Machine-learning estimates, not calculations

Calculations on the Ni_i–P_i complex in zinc blende InP with estimated hybrid DFT (HSE06) yield a binding energy Eb for Fermi energy at the valence band edge (> 0 is attractive) of -0.44 eV. Calculations on Be on Si's site next to C on Si's site in alpha-quartz SiO2 (P3221) with surrogate hybrid DFT (HSE06) yield a binding energy Eb for neutral defects (> 0 is attractive) of 1.17 eV. Calculations on the Ca_Mo–Re_Mo complex in 2H-MoS2 (P6_3/mmc) with surrogate hybrid DFT (HSE06) yield a binding energy Eb for Fermi energy at the valence band edge (> 0 is attractive) of 0.5 eV. With ML-predicted hybrid DFT (HSE06), we obtain for the Sn_Ga–F_i complex in cubic GaAs a binding energy Eb for neutral defects (> 0 is attractive) of 1.64 eV. With ML-hybrid DFT (HSE06), we obtain for In on Hf's site next to Y on Hf's site in monoclinic HfO2 (P21/c) a binding energy Eb for (In_Hf-Y_Hf)[0] formed from In_Hf[0] + Y_Hf[0] (> 0 is attractive) of 1.06 eV. With estimated hybrid DFT (HSE06), we obtain for the Si_Ga–v_Ga complex in wurtzite GaN a binding energy Eb for (Si_Ga-v_Ga)[1-] formed from Si_Ga[1+] + v_Ga[2-] (> 0 is attractive) of 1.23 eV. With surrogate hybrid DFT (HSE06), we obtain for Be on In's site next to Si on O's site in bixbyite In2O3 (Ia-3) a binding energy Eb for (Be_In-Si_O)[5+] formed from Be_In[1-] + Si_O[6+] (> 0 is attractive) of 4.43 eV. With ML-hybrid DFT (HSE06), we obtain for the v_As–v_In complex in CuAu-type In0.5Ga0.5As (an ordered alloy) a binding energy Eb for Fermi energy at the valence band edge (> 0 is attractive) of 1.41 eV. With estimated hybrid DFT (HSE06), we obtain for Bi on C's site next to interstitial O in C (Fd-3m) a binding energy Eb for Fermi energy at the valence band edge (> 0 is attractive) of 0.85 eV. With ML-hybrid DFT (HSE06), we obtain for the Sr_Ti–Co_i complex in anatase TiO2 (I4_1/amd) a binding energy Eb for neutral defects (> 0 is attractive) of 4.22 eV. With ML-estimated hybrid DFT (HSE06), we obtain for the S_O–Ta_Ge complex in hexagonal GeO2 a binding energy Eb for neutral defects (> 0 is attractive) of 0.23 eV. Calculations on Na on C's site next to a vacancy of C in 4H-SiC (P63mc) with ML-predicted hybrid DFT (HSE06) yield a binding energy Eb for (Na_C-v_C)[1+] formed from Na_C[1-] + v_C[2+] (> 0 is attractive) of 3.47 eV. Calculations on the Ca_La–N_i complex in rhombohedral perovskite LaAlO3 with estimated hybrid DFT (HSE06) yield a binding energy Eb for (Ca_La-N_i)[2-] formed from Ca_La[1-] + N_i[1-] (> 0 is attractive) of 0 eV. With ML-hybrid DFT (HSE06), we obtain for the C_W–Cu_i complex in 2H-WS2 a binding energy Eb for (C_W-Cu_i)[0] formed from C_W[1-] + Cu_i[1+] (> 0 is attractive) of 1.29 eV. With estimated hybrid DFT (HSE06), we obtain for C on O's site next to I on O's site in monoclinic ZrO2 (P21/c) a binding energy Eb for Fermi energy at mid-gap (> 0 is attractive) of 0.25 eV. With surrogate hybrid DFT (HSE06), we obtain for the Mg_Al–Ta_Al complex in corundum (Al2O3) a binding energy Eb for neutral defects (> 0 is attractive) of 5.81 eV. With ML-estimated hybrid DFT (HSE06), we obtain for the v_As–H_i complex in B3 AlAs a binding energy Eb for (v_As-H_i)[1-] formed from v_As[0] + H_i[1-] (> 0 is attractive) of 1.53 eV. Calculations on Ge on Zn's site next to interstitial Li in wurtzite ZnO (P63mc) with surrogate hybrid DFT (HSE06) yield a binding energy Eb for (Ge_Zn-Li_i)[3+] formed from Ge_Zn[2+] + Li_i[1+] (> 0 is attractive) of -0.97 eV. Calculations on the Fe_i–H_i complex in Si-I with ML-hybrid DFT (HSE06) yield a binding energy Eb for (Fe_i-H_i)[1+] formed from Fe_i[0] + H_i[1+] (> 0 is attractive) of 0.71 eV. With ML-hybrid DFT (HSE06), we obtain for the Cd_Al–N_Al complex in wurtzite AlN a binding energy Eb for (Cd_Al-N_Al)[1-] formed from Cd_Al[1-] + N_Al[0] (> 0 is attractive) of 0.54 eV. Calculations on interstitial Cr next to interstitial H in hexagonal La2O3 (P-3m1) with surrogate hybrid DFT (HSE06) yield a binding energy Eb for (Cr_i-H_i)[2+] formed from Cr_i[1+] + H_i[1+] (> 0 is attractive) of 0.07 eV. With surrogate hybrid DFT (HSE06), we obtain for interstitial Li next to interstitial Li in HfZrO4 (Pc) (an ordered alloy) a binding energy Eb for (Li_i-Li_i)[2+] formed from Li_i[1+] + Li_i[1+] (> 0 is attractive) of -0.07 eV. Calculations on the Lu_B–Be_i complex in cubic BN with estimated hybrid DFT (HSE06) yield a binding energy Eb for neutral defects (> 0 is attractive) of 1.01 eV. Calculations on the Fe_Ga–Mo_Ga complex in monoclinic Ga2O3 with ML-hybrid DFT (HSE06) yield a binding energy Eb for (Fe_Ga-Mo_Ga)[0] formed from Fe_Ga[0] + Mo_Ga[0] (> 0 is attractive) of 0.1 eV.